Machine-learning estimates, not calculations

W(110) on Y-ended YB2(0001) (aluminium diboride structure)
functional: ML-estimated r²SCAN+rVV10
remark: this method has passed no lab check, and failed one on pairs that react
work of interfacial separation per unit area: 3.33 J/m²

rhombohedral PdCoO<sub>2</sub>(01-15)/CuAu-I-type MnPt(110) interface
functional: ML-estimated r²SCAN+rVV10
interface separation energy: 2.97 J/m²

P21/c Pd7Se2(001) on Fm-3m BaO(100)
functional: ML-estimated r²SCAN+rVV10
remark: this method failed a lab check: work of separation
interface separation energy: 1.22 J/m²

cubic ZrIr<sub>3</sub>(100)/cubic CsH(100) interface
functional: ML-estimated r²SCAN+rVV10
remark: this method failed a lab check: work of separation
interface separation energy: 1.81 J/m²